Output of a DFT surrogate for materials that may not exist (not simulated directly):

We ran ML-DFT (r2SCAN) on the neutral O vacancy in EuFMoO4 in P21/c (O-rich) and found that its defect formation energy is 1.7 eV. When the neutral Ni vacancy in AsCaNi in P-6m2 (Ni-rich) is calculated with ML-r2SCAN+rVV10, the defect formation energy is 0.4 eV. When the neutral As vacancy in AsSbSe3 in P21/c (As-rich) is calculated with ML-DFT (r2SCAN), the defect formation energy is 1.5 eV. We ran ML-r2SCAN+rVV10 on the neutral Sb vacancy in LuSbTe3 in R3m (Sb-rich) and found that its defect formation energy is 0.9 eV. When the neutral As vacancy in Al3As4Ga in R3m (As-rich) is calculated with ML-DFT (r2SCAN), the defect formation energy is 4.2 eV. When the neutral Cu vacancy in CuTi2 in I4/mmm (Cu-rich) is calculated with ML-DFT (r2SCAN), the defect formation energy is 1.3 eV. We ran ML-DFT (r2SCAN) on the neutral N vacancy in Ge2N2O in I-42m (N-rich) and found that its defect formation energy is 3.1 eV. When a neutral Ag vacancy in AgScSe2 in P-4m2 (Ag-rich) is calculated with ML-r2SCAN+rVV10, the defect formation energy is 0.9 eV. When the neutral O vacancy in AcGaO in P4/nmm (O-rich) is calculated with ML-DFT (r2SCAN), the defect formation energy is 6.0 eV. When a neutral Pt vacancy in Ba3PtGa in P21/m (Pt-rich) is calculated with ML-DFT (r2SCAN), the defect formation energy is 2.1 eV. We ran ML-DFT (r2SCAN) on a neutral Hf vacancy in Mg3HfPd4 in P4/mmm (Hf-rich) and found that its defect formation energy is 2.0 eV. We ran ML-r2SCAN+U on the neutral Ta vacancy in O7Ta2Y2 in Fd-3m (Ta-rich) and found that its defect formation energy is 0.9 eV.